Within ML-r²SCAN, a single B ↔ Bi site swap in Sc3BBi in Cmmm (charge: 0) is found to have an energy to exchange two nearby atoms of 3.32 eV.

Within ML-r²SCAN, Ta and W on each other's sites in W3Ta in P4/mmm (charge: 0) is found to have an energy to exchange two nearby atoms of -0.01 eV.